Estimated by a model fitted to DFT

When Ba(Si) diffusing via V(Si), q = +2 in SiC (3C) is calculated with estimated r2SCAN, the migration barrier is 5.58 eV. We ran surrogate HSE06 on Te at a site normally held by O and a single Y vacancy on neighbouring sites in cubic Y2O3 (remark: shallow levels aren't counted) and found that its transition level above valence band (+1/-1) is 2.22 eV. We ran ML-predicted HSE06 on a complex of substitutional Al on the Si sublattice and substitutional Ta on the Si sublattice in β-Si3N4 [P63/m] (remark: shallow levels aren't counted) and found that its -1/-2 charge-state transition energy above the VBM is 5.08 eV. When a single Pd atom replacing Ge next to a single Li interstitial in diamond-cubic Ge is calculated with ML-predicted HSE06 (remark: shallow levels aren't counted), the position of the 0/-1 level above the VBM is 0.4 eV. When one Hf atom in place of a host Ga atom and one Zn atom in place of a host Ga atom on neighbouring sites in ZB GaAs is calculated with ML-estimated HSE06, the pair binding energy for a Fermi level at the valence band's top is 0.32 eV. We ran ML-HSE06 on interstitial hydrogen paired with an extra, interstitial manganese atom in theta-Al2O3 [C2/m] and found that its fixed-charge binding energy for H_i(-1) + Mn_i(0) → H_i–Mn_i(-1) is 0.37 eV. When a pair made of a vanadium interstitial defect and a substitutional Cu impurity at the B site in hexagonal boron nitride is calculated with surrogate HSE, the binding energy of the complex for (Cu_B–vanadium_i)[1+] from Cu_B[1-] + vanadium_i[2+] (positive means attraction) is 3.81 eV. We ran ML-predicted HSE06 on Al on Ca's site next to Re on Ca's site in CaF2 [Fm-3m] and found that its binding energy of the 0 complex is 1.1 eV.